Estimates from a network trained on simulations for materials that may not exist (not calculations).

crystal, theory, band offset VBM(PbTiO3) − VBM(BaTiO3) [eV]
"cubic PbTiO3 (110)/tetragonal BaTiO3 (110) heterojunction, lattice match 2", ML-r2SCAN+rVV10 with HSE06 band edges, 0.69